In place of calculations or measurements, all entries below give a machine-learned model's estimate of what the named method would yield. Some random noise has been added.

The short answer is that the ML-estimated HSE06 hybrid DFT complex binding energy for neutral pair from neutral constituents (isolated defects minus complex) for the (As_Si–Pt_i) defect complex in Si is about 0.5 eV.
As for the (Ta_Sn–Mo_Sn) defect complex in rutile SnO2, the pairing energy (neutral pair from neutral constituents, positive means attraction) with ML-estimated HSE06 hybrid DFT comes out at 1.4 eV.
Within ML-estimated HSE06 hybrid DFT, the binding energy (positive if they attract) (between neutral defects) for a missing zinc atom neighboring the sulfur interstitial in zinc oxide (ZnO) comes to 3.8 eV.
The ML-estimated r²SCAN+rVV10 number for the relaxed work of separation of Sb(0001) in contact with K2NiF4-type Sr2TiO4(001) across an interface containing 10.0 atoms of boron per square nanometre (remark: this method failed a lab check: a work of adhesion's change between two substrates) is 0.6 J m⁻².
ML-estimated r2SCAN meta-GGA energy of segregation (dopant at the optimal interface site minus dopant in the semiconductor) for the amorphous Al2Hf2O7/Si(001) interface with bismuth substituting for Si (remark: an idealized interface; a learned potential made the glass): about -0.58 eV.
Entry for a defect pair of a Cd substitutional and the Sc interstitial in carbon (Fd-3m, No. 227): ML-estimated HSE06 hybrid DFT binding energy Eb for neutral pair from neutral constituents (positive means attraction) = 5.4 eV.
Question: For one magnesium atom in place of a host Si atom at the plane of contact between LaRh2 and SiGe(001) (remark: an idealized interface), what is the interface segregation energy in ML-estimated r2SCAN meta-GGA? Answer: -2.1 eV.
The ML-estimated r2SCAN meta-GGA segregation energy (energy change on moving the dopant from inside the semiconductor to its most stable interface site) for Lu5Si3 (relaxed from COD 7222809) on Ge(001) with the Bi_Ge substitutional defect at the interface (remark: an idealized interface) is about -1.41 eV.
According to ML-estimated HSE06 hybrid DFT, the binding energy (positive if they attract) (between neutral defects) for the Zn_i–Ga_Ge pair in germanium (Ge) equals 1.65 eV.
